Estimated by a model fitted to DFT

We ran ML-r²SCAN+rVV10 on P6/mmm CoSn(0001) on P63/mmc Cr2AlC(0001) and found that its ideal work of separation is 4.96 J m-2.
We ran ML-r²SCAN+rVV10 on C15 MgCu2(100)/tetragonal ZrSiSe(001) and found that its ideal work of separation is 1.2 J m-2.
We ran ML-r²SCAN+rVV10 on cubic TiRu(100)/tetragonal Ba2CaWO6(110) (remark: this method failed a lab check: work of separation) and found that its ideal work of separation is 3.27 J m-2.
We ran ML-r²SCAN+rVV10 on Fm-3m Pt(100) on Pm-3m RuAl(100) and found that its ideal work of separation is 4.83 J m-2.
We ran ML-r²SCAN+rVV10 on the Rh(001)/OsB2(210) interface (remark: this method has passed no lab check, and failed one on pairs that react) and found that its ideal work of separation is 4.31 J m-2.
We ran ML-r²SCAN+rVV10 on Cmc21 Si2N2O(100) on Pnnm FeSe2(001) and found that its ideal work of separation is 2.11 J m-2.
When hexagonal Ti5Si3(10-11)/orthorhombic IrGe(011) is calculated with ML-r²SCAN+rVV10, the ideal work of separation is 3.66 J m-2.
When cubic YZn(100)/CsCl-type SmRh(100) is calculated with ML-r²SCAN+rVV10, the ideal work of separation is 4.35 J m-2.
We ran ML-r²SCAN+rVV10 on Ba(110) on Ta3N5(110) (pseudobrookite structure) (remark: this method failed its lab check) and found that its ideal work of separation is 1.45 J m-2.
We ran ML-r²SCAN+rVV10 on D03 Fe3Al(100)/cubic NaCl(100) (remark: this method failed a lab check: work of separation) and found that its ideal work of separation is 0.5 J m-2.
We ran ML-r²SCAN+rVV10 on P4/mmm MnPt(110) on P4/mmm MnIr(110) and found that its ideal work of separation is 4.84 J m-2.
We ran ML-r²SCAN+rVV10 on cubic LaCd(110)/cubic Rb2Se(110) (remark: this method failed a lab check: work of separation) and found that its ideal work of separation is 0.87 J m-2.
We ran ML-r²SCAN+rVV10 on the Fe(110)/InTaO4(−111) interface (remark: this method failed a lab check: a work of adhesion's change between two substrates) and found that its ideal work of separation is 1.72 J m-2.
When 413 MAX phase AlTi4N3(0001)/hexagonal WB2(10-12) is calculated with ML-r²SCAN+rVV10, the ideal work of separation is 5.12 J m-2.
When fluorite-type NiSi2(110)/tetragonal Y2BiO2(001) is calculated with ML-r²SCAN+rVV10, the ideal work of separation is 2.6 J m-2.
When TaN(10-10) (P-6m2)/orthorhombic GdAlO3(100) is calculated with ML-r²SCAN+rVV10 (remark: this method failed a lab check: work of separation), the ideal work of separation is 1.52 J m-2.
When trigonal TiTe2(0001)/hexagonal LiPd(10-10) is calculated with ML-r²SCAN+rVV10, the ideal work of separation is 1.52 J m-2.
We ran ML-r²SCAN+rVV10 on the RuAl(110)/IrSi(011) interface (remark: this method has passed no lab check, and failed one on pairs that react) and found that its ideal work of separation is 4 J m-2.
We ran ML-r²SCAN+rVV10 on I41md NbAs(101) on I-42d CuInTe2(103) (remark: this method failed a lab check: work of separation) and found that its ideal work of separation is 1.77 J m-2.
When hexagonal Sc5Si3(10-10)/B27-TiB(001) is calculated with ML-r²SCAN+rVV10, the ideal work of separation is 3.42 J m-2.
We ran ML-r²SCAN+rVV10 on B2 TbMg(111)/hexagonal Pd2Si(0001) and found that its ideal work of separation is 3 J m-2.
When tetragonal NbPd3(001)/hexagonal WS2(0001) is calculated with ML-r²SCAN+rVV10 (remark: this method failed a lab check: work of separation), the ideal work of separation is 1.21 J m-2.
We ran ML-r²SCAN+rVV10 on L12 NbRh3(110)/cubic LuRh2(110) and found that its ideal work of separation is 5.08 J m-2.
When the CuPd(110)/TaN-terminated tungsten carbide-type TaN(10−11) interface is calculated with ML-r²SCAN+rVV10 (remark: this method has passed no lab check, and failed one on pairs that react), the ideal work of separation is 3.14 J m-2.